Neural-network predictions.

With ML-DFT (r2SCAN), we obtain for monoclinic ZrFe9 (space group #12) a reflectance dip wavelength of 423 nm.
Calculations on orthorhombic ordered ScAl1.5Ga2.5 (space group #72) with ML-DFT (r2SCAN) yield a reflectance dip wavelength of 490 nm.